Rough figures, taken from calculations and perturbed at random

According to approximate HSE06, a Sn dopant on a Hf site complexed with a La dopant on a Hf site in monoclinic HfO₂ has a binding energy (positive means attraction) for neutral pair from neutral constituents of 0.76 eV.